Q: What does ML-r²SCAN give for a V_O^0 center in Ti3Ca2O8 (C2/m) (O-rich)?
A: The defect formation energy is 5.8 eV.

Q: What does ML-r²SCAN give for a V_O^0 center in Bi6PoO12 (R-3) (O-rich)?
A: The defect formation energy is 1.0 eV.

Q: What does ML-r²SCAN give for a V_Pd^0 center in Ga2Pd2Sr (P4/nmm) (Pd-rich)?
A: The defect formation energy is 1.5 eV.

Q: What does ML-r²SCAN give for a V_Cu^0 center in GaCu3Ca4 (Amm2) (Cu-rich)?
A: The defect formation energy is 0.4 eV.

Q: What does ML-r²SCAN give for a neutral Sn vacancy in SnCu3P4 (I-42m) (Sn-rich)?
A: The defect formation energy is 2.0 eV.

Q: What does ML-r²SCAN give for a V_O^0 center in Cu3SrO4 (Cmmm) (O-rich)?
A: The defect formation energy is 2.5 eV.

Task: estimate the ML-r²SCAN result for a neutral Nb vacancy in Zr3Nb2C5 (R-3m) (Nb-rich).
Answer: defect formation energy 5.9 eV

Q: What does ML-r²SCAN+rVV10 give for a V_S^0 center in TiCrS3 (R-3) (S-rich)?
A: The defect formation energy is 3.4 eV.

Task: estimate the ML-r²SCAN result for a V_Te^0 center in Sc4TeS4 (I4/m) (Te-rich).
Answer: defect formation energy 2.9 eV

Q: What does ML-r²SCAN give for a V_O^0 center in AmGd6O12 (P-1) (O-rich)?
A: The defect formation energy is 2.0 eV.

Task: estimate the ML-r²SCAN result for a V_Ca^0 center in Sc2Ca2O5 (Pnnm) (Ca-rich).
Answer: defect formation energy 8.7 eV

Task: estimate the ML-GGA-PBEsol result for a neutral Mo vacancy in Sc2Ti5MoN8 (Immm) (Mo-rich).
Answer: defect formation energy -0.2 eV